A fitted model's guesses for materials that may not exist (not calculations).

When Pd₁₂Al₁₃Ce₂Ba₃ (space group P312, no. 149) is calculated with ML-r²SCAN, the cohesive energy Ec including the spin-orbit interaction is 4.43 eV/atom. When ZnRuNiTi (space group Pmmm, no. 47) is calculated with ML-r²SCAN, the cohesive energy Ec including the spin-orbit interaction is 4.68 eV/atom. We ran ML-r²SCAN on Au₄Pt₂Pd₁₈La₅Ba₆ (space group Amm2, no. 38) and found that its cohesive energy Ec including the spin-orbit interaction is 4.48 eV/atom. We ran ML-r²SCAN on GaAgCu₆ (space group P-6m2, no. 187) and found that its cohesive energy Ec including the spin-orbit interaction is 3.62 eV/atom.